# ML estimates for known or invented materials (not calculations)

W3Lu on amorphous Al2O3 with 7 O/nm² between them by ML-DFT (r2SCAN) (remark: a learned potential made the glass) => unrelaxed work of separation 2.84 J/m²
a-ZrO2/largely disordered Mo3La interface by ML-DFT (r2SCAN) (remark: a learned potential made the glass) => unrelaxed work of separation 3.79 J/m²
a-ZrO2/BeCa interface by ML-DFT (r2SCAN) (remark: a learned potential made the glass) => unrelaxed work of separation 3.27 J/m²
a-HfO2/CrRu interface by ML-DFT (r2SCAN) (remark: a learned potential made the glass) => unrelaxed work of separation 2.57 J/m²
Zr3Os on amorphous Al2O3 by ML-DFT (r2SCAN) (remark: a learned potential made the glass) => unrelaxed work of separation 3.34 J/m²
a-ZrO2/Zr3Cr interface by ML-DFT (r2SCAN) (remark: a learned potential made the glass) => unrelaxed work of separation 4.08 J/m²
a-ZrO2/Bi3Ir interface by ML-DFT (r2SCAN) (remark: a learned potential made the glass) => unrelaxed work of separation 0.13 J/m²
a-HfO2/BePt interface by ML-DFT (r2SCAN) (remark: a learned potential made the glass) => unrelaxed work of separation 2.73 J/m²
a-SiO2/AlLu interface by ML-DFT (r2SCAN) (remark: a learned potential made the glass) => unrelaxed work of separation 2.40 J/m²
Co3V on amorphous HfO2 by ML-DFT (r2SCAN) (remark: a learned potential made the glass) => unrelaxed work of separation 2.58 J/m²
a-ZrO2/Mn3Ca interface by ML-DFT (r2SCAN) (remark: a learned potential made the glass) => unrelaxed work of separation 2.87 J/m²
a-HfSiO4/IrRh interface by ML-DFT (r2SCAN) (remark: a learned potential made the glass) => unrelaxed work of separation 0.87 J/m²
IrTl on amorphous HfO2 by ML-DFT (r2SCAN) (remark: a learned potential made the glass) => unrelaxed work of separation 0.34 J/m²
a-Al2O3/IrPt interface by ML-DFT (r2SCAN) (remark: a learned potential made the glass) => unrelaxed work of separation 1.24 J/m²
a-ZrO2/TaBi interface by ML-DFT (r2SCAN) (remark: a learned potential made the glass) => unrelaxed work of separation 0.33 J/m²
a-ZrO2/crystalline GaCo interface by ML-DFT (r2SCAN) (remark: a learned potential made the glass) => unrelaxed work of separation 1.06 J/m²